Calculated results with some random noise added

approximate HSE06 predicts that a vacancy of B next to a vacancy of N in BN in F-43m has a (+/2+) double donor level above the valence band of 1 eV.

approximate HSE06 gives F on O's site next to Ti on Hf's site in monoclinic HfO2 in P21/c a (0/+) donor level above the valence band of 2.93 eV.

approximate HSE06 predicts that Al_Sc-v_Sc in C-type scandium sesquioxide has a (3−/0) transition level above the valence band of 1.49 eV.

approximate HSE06 predicts that Ca_Al-Ge_Al in alpha-aluminum(III) oxide has a (0/+) donor level above the valence band of 0.43 eV.

approximate HSE06 gives Li_Be-v_Be in bromellite (beryllium monoxide) (remark: Li_Be–v_Be(+1) can rearrange into a lower defect; Li_Be–v_Be can rearrange into a lower defect) a (0/+) donor level above the valence band of 0.43 eV.

approximate HSE06 predicts that Cl on O's site next to F on O's site in beta-Ga2O3 in C2/m (remark: the host may rearrange around Cl_O–F_O(0); at or just beyond a band edge in HSE06) has a (0/2+) transition level above the valence band of 4.6 eV.

approximate HSE06 predicts that Ta_Mo-v_Mo in molybdenite (moly disulfide) in P6_3/mmc has a (−/0) acceptor level above the valence band of 0.04 eV.

approximate HSE06 gives N_Si-Zn_Si in diamond cubic elemental silicon a (−/0) acceptor level above the valence band of -0.12 eV.

approximate HSE06 predicts that F_O-Hf_Si in quartz (silicon(IV) oxide) in P3_221 has a (−/+) transition level above the valence band of 5.52 eV.

approximate HSE06 predicts that Zn_Ga-v_Ga in zinc-blende gallium monoarsenide in F-43m (remark: the host may rearrange around Zn_Ga–v_Ga(-1); Zn_Ga–v_Ga can rearrange into a lower defect) has a (2−/−) double acceptor level above the valence band of 0.49 eV.

approximate HSE06 gives Hf_Zr-Ti_Zr in m-zirconium(IV) oxide a (−/0) acceptor level above the valence band of 3.12 eV.

approximate HSE06 predicts that Ti_Si-v_Si in beta-trisilicon tetranitride (remark: the host may rearrange around Ti_Si–v_Si(-2); Ti_Si–v_Si(-4) may not be converged; Ti_Si–v_Si can rearrange into a lower defect) has a (4−/2−) transition level above the valence band of 3.28 eV.